Output of a DFT surrogate for known or invented materials (not simulated directly).

| Crystal | Theory | Remark | Predicted optical gap E$_{opt}$ from Tauc extrapolation [eV] |
|---|---|---|---|
| amorphous Ge63Sr37 oxide | ML-r2SCAN with HSE06's shift | a learned potential made the glass; this method failed a lab check | 4.42 |
| amorphous Co75Zr25 oxide | ML-r2SCAN with HSE06's shift | a learned potential made the glass; this method failed a lab check | 3.92 |
| amorphous Zr$_{35}$Ge$_{9}$Si$_{20}$Se$_{36}$ | ML-r2SCAN with HSE06's shift | a learned potential made the glass; this method failed a lab check | 2.07 |
| amorphous (SiO$_{2}$)$_{0.69}$(GeO$_{2}$)$_{0.31}$ | ML-r2SCAN with HSE06's shift | a learned potential made the glass; this method failed a lab check | 5.93 |
| amorphous Ti79Ta14Si7 oxide | ML-r2SCAN with HSE06's shift | a learned potential made the glass; this method failed a lab check | 4.11 |
| amorphous (ZrO$_{2}$)$_{0.788}$(Bi$_{2}$O$_{3}$)$_{0.212}$ | ML-r2SCAN with HSE06's shift | a learned potential made the glass; this method failed a lab check | 3.82 |
| amorphous Si$_{16}$Se$_{61}$S$_{23}$ | ML-r2SCAN with HSE06's shift | a learned potential made the glass; this method failed a lab check | 1.79 |
| amorphous Mg73N27 oxynitride with 47% N | ML-r2SCAN with HSE06's shift | a learned potential made the glass; this method failed a lab check | 3.55 |